Learned estimates of DFT results for materials that may not exist (not simulated directly):

Calculations on BaSr2CaMo4O16 in P3m1, trigonal with ML-r2SCAN+U (remark: without LO-TO splitting) yield a highest-frequency Γ mode without LO–TO splitting of 935 cm-1.